Surrogate-model predictions

According to surrogate r2SCAN+rVV10, Pm-3m Sr3SnO(100) on C2/m TaSb2(20-1) has an ideal work of separation of 1.62 J m⁻².
According to surrogate r2SCAN+rVV10, orthorhombic IrSi (101) on cubic FeCo (110) has an ideal work of separation of 4.06 J m⁻².
At the surrogate r2SCAN+rVV10 level, cubic Pd₃Sn (110) on cubic YB₆ (110) shows an ideal work of separation of 3.82 J m⁻².
According to surrogate r2SCAN+rVV10, CsCl-type PrHg (111) on cubic HfN (100) has an ideal work of separation of 1.64 J m⁻².
According to surrogate r2SCAN+rVV10, PuBr3-type DyCl₃ (021) on monoclinic HfSe₃ (101̄) has an ideal work of separation of 0.34 J m⁻².
According to surrogate r2SCAN+rVV10, tetragonal Ta₅Ge₃ (110) on 4H-CdBr₂ (0001) (remark: this method failed a lab check: work of separation) has an ideal work of separation of 0.66 J m⁻².
At the surrogate r2SCAN+rVV10 level, B₂₇-TiB (101) on orthorhombic YCuS₂ (100) (remark: this method failed a lab check: work of separation) shows an ideal work of separation of 1.9 J m⁻².
At the surrogate r2SCAN+rVV10 level, R-3 ZnTiO3(0001) on Fm-3m K2O(111) shows an ideal work of separation of 0.58 J m⁻².
According to surrogate r2SCAN+rVV10, SiC (110) (F4̄3m) on rhombohedral AgScO₂ (011̄2) has an ideal work of separation of 2.49 J m⁻².
According to surrogate r2SCAN+rVV10, orthorhombic FeB (001) on rock-salt LiF (100) (remark: this method failed a lab check: work of separation) has an ideal work of separation of 0.62 J m⁻².
At the surrogate r2SCAN+rVV10 level, I41/amd Sn(110) on I41/amd Mg2NF(101) (remark: this method failed a lab check: work of separation) shows an ideal work of separation of 0.66 J m⁻².
According to surrogate r2SCAN+rVV10, orthorhombic Li₂PdO₂ (001) on cubic GaSb (100) has an ideal work of separation of 0.51 J m⁻².